Approximate values: calculated results with some random noise added.

The table lists the approximate DFT (r2SCAN) migration barrier in the (0 0 1) plane for vacancy-assisted diffusion of substitutional P on Si sites in 4H-carborundum (singly positive) (remark: The program warned of excitonic_instability at the lowest form or on the highest hop, so an electronic state may not be the lowest; At the highest saddle the closed shell isn't the lowest electronic state; If the spin changes on the way, to 2 unpaired electrons, the barrier in r2SCAN could be as low as 5.53 eV; If the spin changes on the way, to 2 unpaired electrons, the barrier in HSE06 could be as low as 6.24 eV) as 6.26 eV.
We consider N migration by the vacancy mechanism in GaAs (F-43m, zinc-blende, on As's site, paired with a vacancy of As, charge +1), for which the approximate hybrid DFT (HSE06) E<sub>m</sub> (3D) is 2.7 eV.
The short answer is that the approximate hybrid DFT (HSE06) energy barrier for migration along [0 0 1] for Na migration by the interstitial mechanism in HfO2 (Pca21, polar orthorhombic, charge +1) (remark: 2 of the search's elastic bands or relaxations gave no result, which could hide a lower path) is 1.89 eV.
For the E<sub>m</sub> (3D) for vacancy-assisted diffusion of substitutional Ge on In sites in bixbyite diindium trioxide (doubly negative), the approximate hybrid DFT (HSE06) value is 2.47 eV.
For migration of the Fe interstitial in monoclinic zirconium(IV) oxide (net charge 0, unpaired electrons: 2), the migration barrier in the (1 0 0) plane at the approximate DFT (r2SCAN) level of theory is 2.2 eV.
With exchange and correlation described by approximate DFT (r2SCAN), the E<sub>m</sub> (3D) for vacancy-assisted diffusion of substitutional Al on C sites in diamond-cubic carbon (doubly negative, unpaired electrons: 1) (remark: The r2SCAN search in the smaller supercell gave a path whose top lies 0.2 eV above this path's highest saddle in that same cell) is 7.1 eV.
Density functional theory with approximate DFT (r2SCAN) puts the E<sub>m</sub> (3D) for vacancy-assisted diffusion of substitutional S on O sites in bixbyite diindium trioxide (doubly positive) at about 2.15 eV.
The predicted energy barrier for migration along [0 0 1] for Ca migration by the interstitial mechanism in TiO2 (P42/mnm, rutile, charge +2) (remark: The test that the top is a first-order saddle didn't settle), using approximate DFT (r2SCAN), is 0.9 eV.
For migration of the Pd interstitial in α-quartz germanium(IV) oxide (doubly positive), approximate DFT (r2SCAN) gives the energy barrier for migration along [0 0 1] as 1.4 eV.
Entry for vacancy-assisted diffusion of substitutional N on O sites in β-gallium sesquioxide (singly negative): approximate hybrid DFT (HSE06) energy barrier for migration along [0 1 0] = 3.99 eV.
